Learned estimates of DFT results for known or invented materials (not first-principles results)

Q: What does ML-r²SCAN+rVV10 with HSE06 band edges give for SnSe$_{2}$(0001) (P-3m1) grown on InP(111)A (F-43m), lattice match 3?
A: The valence offset (film less substrate) is -0.55 eV.

Q: What does ML-r²SCAN+rVV10 with HSE06 band edges give for LiI(100) (Fm-3m) grown on Cu$_{2}$CdGeTe$_{4}$(001) (I-42m)?
A: The valence offset (film less substrate) is -1.75 eV.